{"compound": "a-In0.7Pr0.3O1.5 on an InGaP2 substrate", "method": "ML-r2SCAN with hybrid band edges", "remark": "a learned potential made the glass; this method failed a lab check; 4f levels left out", "conduction band discontinuity (In0.7Pr0.3O1.5 relative to InGaP2) [eV]": -0.6}
{"compound": "a-Sm0.8Al0.2O1.5 on a ML MoSe2 substrate", "method": "ML-r2SCAN with hybrid band edges", "remark": "a learned potential made the glass; this method failed a lab check; 4f levels left out", "conduction band discontinuity (Sm0.8Al0.2O1.5 relative to MoSe2) [eV]": 2.9}